Fm-3m RbF (100)/Ia-3 Ho$_{2}$O$_{3}$ (110) | ML-r2SCAN+rVV10 with HSE06 band edges (remark: 4f levels left out) | valence band discontinuity ΔE$_{v}$ (positive if higher in the film): -3.0 eV
K$_{2}$Zn$_{13}$Se$_{14}$ (101) (P-4m2, tetragonal), from the bulk band edges | ML-r2SCAN+rVV10 | valence band maximum below the vacuum level: 5.3 eV
Mg$_{2}$NbN$_{3}$ (Cmc2$_{1}$, orthorhombic), interstitial N | ML-r2SCAN with HSE06 band edges (remark: further charges may be stable) | acceptor ionization energy (0/−1): 2.4 eV
Y$_{3}$Ge (100) (P4$_{2}$/n, tetragonal) | ML-GGA-PBEsol | electron work function: 3.1 eV